Values estimated by a neural network for materials that may not exist.

| compound | method | remark | work of separation W_sep [J/m2] |
|---|---|---|---|
| two-layer Au2O | ML-r2SCAN+rVV10 | this method failed a lab check | 0.430 |
| two-layer FeS | ML-r2SCAN+rVV10 | this method failed a lab check | 0.329 |
| bilayer Nb2CuS4 | ML-r2SCAN+rVV10 | this method failed a lab check | 0.404 |
| two-layer NaCSeO3F3 | ML-r2SCAN+rVV10 | this method failed a lab check | 0.167 |
| two-layer KW2O2I6 | ML-r2SCAN+rVV10 | this method failed a lab check | 0.249 |
| two-layer Sb2Se2S | ML-r2SCAN+rVV10 | this method failed a lab check | 0.297 |
| two-layer Y2S3 | ML-r2SCAN+rVV10 | this method failed a lab check | 0.296 |
| two-layer TiTeSe | ML-r2SCAN+rVV10 | this method failed a lab check | 0.331 |